Approximate values from a learned model for known or invented materials:

According to ML-HSE, BiO(NO3) in No. 73 has an estimated band gap of 3.9 eV.